- tetragonal Rb5LiLu6Sn3SeO14 (P4/mmm): ML-r2SCAN+rVV10 hole effective mass mh* 0.81 m_0
- C14H15F3S (P-1): ML-r2SCAN+rVV10 hole effective mass mh* 9.0 m_0
- triclinic FeSnTmSe3 (P-1): ML-r2SCAN+rVV10 hole effective mass mh* 2.28 m_0
- rhombohedral InGaMoSeS4 (R-3m): ML-r2SCAN+rVV10 hole effective mass mh* 1.50 m_0
- rhombohedral FrTaCl6 (R-3): ML-DFT (r2SCAN) hole effective mass mh* 5.8 m_0
- CsNiBr3 (P63/mmc): ML-r2SCAN+U+rVV10 hole effective mass mh* 2.28 m_0
- tetragonal Ga6Ni24Ge2O39 (P4_2bc): ML-r2SCAN+U hole effective mass mh* 3.6 m_0
- orthorhombic Rb3TlTe2 (Ibam): ML-r2SCAN+rVV10 hole effective mass mh* 2.98 m_0
- orthorhombic NaBrO2 (sodium bromite) (Imma): ML-DFT (r2SCAN) hole effective mass mh* 2.31 m_0
- tetragonal Na7O2Cl3 (I4/mmm): ML-r2SCAN+rVV10 hole effective mass mh* 4.9 m_0
- monoclinic ZnHg3W8Se8S8 (Cm): ML-r2SCAN+rVV10 hole effective mass mh* 0.96 m_0
- triclinic Sr3Ga4O9 (P-1): ML-r2SCAN+U hole effective mass mh* 12.5 m_0
- monoclinic AgCuTiS3 (P2_1/m): ML-r2SCAN+rVV10 hole effective mass mh* 0.88 m_0
- orthorhombic NaTl3Br4 (Cmmm): ML-r2SCAN+rVV10 hole effective mass mh* 0.42 m_0
- monoclinic RbTlSiSeS2 (C2/m): ML-r2SCAN+rVV10 hole effective mass mh* 1.19 m_0
- monoclinic Li3Al4CuSe8 (P2/c): ML-r2SCAN+rVV10, without spin-orbit coupling, averaged at 300 K, over all directions mean hole effective mass mh* 1.88 m_0
- orthorhombic PmDySBr4 (Aea2): ML-r2SCAN+rVV10 hole effective mass mh* 1.38 m_0
- Tl3CrSe3 (P21/m): ML-r2SCAN+rVV10 hole effective mass mh* 0.38 m_0
- trigonal In2HfGeTe6 (P-3): ML-r2SCAN+rVV10 hole effective mass mh* 0.62 m_0
- CaLa2O4 (Fd-3m): ML-r2SCAN+rVV10, averaged at 300 K mean hole effective mass mh* 2.97 m_0
- rhombohedral KNpS2 (R-3m): ML-r2SCAN+rVV10 hole effective mass mh* 0.94 m_0
- Rb3Cd2SnCl9 (P-3m1): ML-r2SCAN+rVV10 hole effective mass mh* 0.79 m_0
- tetragonal C24H20O4AsOs (I-4): ML-r2SCAN+rVV10 hole effective mass mh* 22.2 m_0
- triclinic BaSrLi6O7 (P1): ML-DFT (r2SCAN) hole effective mass mh* 3.7 m_0